Properties predicted by machine learning for possibly hypothetical materials (not calculations):

| crystal | symmetry | functional | Re(ε) at 633 nm |
|---|---|---|---|
| CaMg5Si3 | #15 | ML-DFT (r2SCAN) | 21.2 |
| Ge2Mg3RhTc3 | #189 | ML-DFT (r2SCAN) | -0.1 |
| Mg2Ni2In | P4/mbm | ML-DFT (r2SCAN) | -6.8 |
| Ir2NbTa | #123 | ML-DFT (r2SCAN) | 14.3 |
| GdSr4 | #12 | ML-DFT (r2SCAN) | -6.7 |
| Hf2Ni2Zr | #127 | ML-DFT (r2SCAN) | -7.3 |
| Au4H | I4/m | ML-DFT (r2SCAN) | -9.5 |
| In2Sn5 | R-3m | ML-DFT (r2SCAN) | -40.3 |
| Au6PtSb2 | P-62m | ML-DFT (r2SCAN) | -8.0 |
| AuGa2Zn | #157 | ML-DFT (r2SCAN) | -19.4 |
| CaGe2Mg2Pd2 | #166 | ML-DFT (r2SCAN) | -6.1 |
| AgCdIn2 | #123 | ML-DFT (r2SCAN) | -33.0 |
| Rh2Sc2Zn15 | #166 | ML-DFT (r2SCAN) | -8.2 |
| LaPtRh7Sc2Ti | #191 | ML-DFT (r2SCAN) | -0.9 |
| CuMg6Pt | #63 | ML-DFT (r2SCAN) | -18.4 |
| Ac2AuPd5 | #123 | ML-DFT (r2SCAN) | 6.1 |
| FeMn6Sb2 | #189 | ML-DFT (r2SCAN) | 0.1 |
| AuGa2RuY | #25 | ML-DFT (r2SCAN) | -1.0 |
| CoMgNbNi | #216 | ML-DFT (r2SCAN) | 8.2 |
| Cr12Si7Sr2 | #174 | ML-DFT (r2SCAN) | 6.3 |
| P12Pd4Zr | #204 | ML-DFT (r2SCAN) | 6.6 |
| Ni2O6Pr3 | #139 | ML-r2SCAN+U | 4.2 |
| Pd2O2Cu5 | P-1 | ML-DFT (r2SCAN) | 1.3 |
| Ga3Pd4SiSr2 | #115 | ML-DFT (r2SCAN) | -13.6 |